Estimated by a model fitted to DFT

wurtzite AlN, Li occupying one Al site directly beside the W-on-Al substitution
functional: ML-predicted HSE06
remark: shallow levels aren't counted
energy of the +1/0 transition above the valence band top: 2.35 eV

HfZrO4 (space group Pc), nearest-neighbor pair of a vacancy on the Hf site and B replacing a Zr atom, an ordered alloy
functional: surrogate HSE06
pair binding energy (B_Zr(-1) + v_Hf(-2) → B_Zr–v_Hf(-3)): 0.79 eV